MgSiN2 (space group Pna21), (010) surface, from the bulk band edges
functional: ML-r²SCAN
E_vac − E_VBM: 5.78 eV

Rb2CeI6 (space group P-3m1, No. 164), (10-10) face, from the bulk band edges
functional: ML-HSE06
E_vac − E_VBM: 6.19 eV

TiS3 (space group Cmcm), (111) surface, from the bulk band edges
functional: ML-r2SCAN+rVV10
E_vac − E_VBM: 5.42 eV

AgWSbO6 (space group Pbcn, No. 60), (130) face, from the bulk band edges
functional: ML-HSE06
E_vac − E_VBM: 7.70 eV

CsNiF3 (space group Pm-3m, No. 221), (210) face, from the bulk band edges
functional: ML-r²SCAN
E_vac − E_VBM: 6.38 eV

Sc3AlO6 (space group R-3, No. 148), (21-34) face, from the bulk band edges
functional: ML-HSE06
E_vac − E_VBM: 6.97 eV

LuHf2O5I (space group P21/c, No. 14), (100) face, from the bulk band edges
functional: ML-r²SCAN
E_vac − E_VBM: 6.53 eV

Eu2O2(SeO4) (space group C2/c, No. 15), (20-1) face, from the bulk band edges
functional: ML-HSE06
E_vac − E_VBM: 8.01 eV

Nb2O5 (space group C2/c, No. 15), (100) face, from the bulk band edges
functional: ML-r²SCAN
E_vac − E_VBM: 8.04 eV

ScBiO3 (space group Cm, No. 8), (010) face, from the bulk band edges
functional: ML-HSE06
E_vac − E_VBM: 6.16 eV

BaCrO4 (space group I41/amd), (101) surface, from the bulk band edges
functional: ML-HSE06
E_vac − E_VBM: 6.26 eV

BaSrBiNbO6 (space group P222, No. 16), (001) face, from the bulk band edges
functional: ML-r2SCAN+U
E_vac − E_VBM: 3.86 eV

CuPtF6 (space group P-1, No. 2), (11-2) face, from the bulk band edges
functional: ML-r²SCAN
E_vac − E_VBM: 7.95 eV

GeTe (space group Pnma, No. 62), (101) face, from the bulk band edges
functional: ML-HSE06
E_vac − E_VBM: 4.64 eV

RbAlF4 (space group P4/mbm, No. 127), (100) face, from the bulk band edges
functional: ML-HSE06
E_vac − E_VBM: 9.32 eV

Li31MnO8SeCl15 (space group Cm, No. 8), (010) face, from the bulk band edges
functional: ML-r²SCAN
E_vac − E_VBM: 4.43 eV